# Values estimated by a neural network for known or invented materials (not calculations)

A (10$\bar{1}$1) slab of HfW$_3$N$_4$ in R$\bar{3}$m was studied in ML-DFT (r2SCAN), where its energy of nitrogen adsorption with the regularized-restored SCAN (r²SCAN) functional equals -1.00 eV. A (012) slab of TiNbC$_2$ in Pmm2 was studied in ML-RPBE, where its energy of oxygen adsorption with the revised Perdew–Burke–Ernzerhof (RPBE) functional equals 0.21 eV. Within ML-RPBE, the (0001) surface of Ni2In2Ge in P-3m1 is found to have a CH$_3$ adsorption energy (RPBE) of 0.87 eV. Within an ML model of the study of adsorption in HSE06+D4 (starting from r2SCAN's structures), a (710) slab of Na$_3$CeY$_2$S$_6$ in C2/m is found to have a HSE06+D4 adsorption energy of hydrogen of 0.27 eV.